All results below come from a machine-learned surrogate that estimates what the named method would give; none is a calculation or measurement. Some random noise has been added.

With estimated HSE06, the binding energy for neutral pair from neutral constituents (energy cost of separating the pair) for aluminum substituting for gallium adjacent to bismuth substituting for nitrogen in wurtzite GaN is 0.3 eV.
For Pd on Ge's site next to Pd on Ge's site in diamond-cubic Ge (Fd-3m), the complex binding energy for neutral defects (positive = bound) at the estimated HSE06 level of theory is about 0.2 eV.
[estimated HSE06] The binding energy (positive if they attract) (between neutral defects) for an In-site vacancy neighboring an interstitial Mo atom (V_In–Moᵢ) in zinc blende InP is 4.1 eV.
The estimated HSE06 result for the binding energy of the added interstitial of the Sn3V cluster in Si after capturing an interstitial Ru atom (remark: all defects neutral) is 2.4 eV.
The segregation energy (best interface site versus semiconductor bulk, negative values favour pile-up) for an extra Zr atom between lattice sites at the interface between BaGe and Si(111) (remark: an idealized interface), according to estimated r²SCAN, is -0.9 eV.
The estimated HSE06 functional places the complex binding energy for neutral defects (positive = bound) for the Sb-Ru pair (Sb_{Si}–Ru_{i}) in zinc-blende SiGe (chemically ordered alloy) at 0.0 eV.
With estimated HSE06, the binding energy (positive if they attract) (between neutral defects) for the Mo-W pair (Mo(i)–W(i)) in Si is about 0.9 eV.
For an overlayer of In(101) on orthorhombic perovskite-structured LaGaO3(120) with 3.4 atoms of F per square nanometre at the buried interface (remark: not checked against measurements), the interfacial work of separation (both surfaces relaxed, impurity retained by the one that binds it more strongly) expected from estimated r²SCAN is about 1.2 J/m2.
